{"formula": "Co3Sc", "sg": "Cmcm, #63", "xc": "ML-r²SCAN+U+rVV10", "lead of parallel spins over the best other order [meV per magnetic atom]": 28}
{"formula": "V2Sn4Ir3O19", "sg": "P4/mmm", "xc": "ML-r²SCAN+rVV10", "lead of parallel spins over the best other order [meV per magnetic atom]": -4}